Estimates, from a fitted model

# ML-estimated lattice thermal conductivity [W/(m K)]; ML-estimated melting point [kelvins]; ML-estimated room-temperature thermal conductivity [W/(m K)]
Cu₃P₇Si [P2₁/m] 5.1, 1175, 3.62
B6NiPd 20, 1607, 28.6
NdCo2As2 5.8, 1658, 12.6
Ba₀.₉₂Os₄Sb₁₁.₇₉Sn₀.₂₅ 1.8, 1491, 2.04
Mn3PPd 5.0, 1305, 7.5
Ce₄GeTe₇ 1.1, 1588, 0.72
K₀.₂₀₂₅Ta₀.₆₀₇₅CoSb 3.3, 1505, 3.63
Si₉Sn₂ 31, 1247, 26.5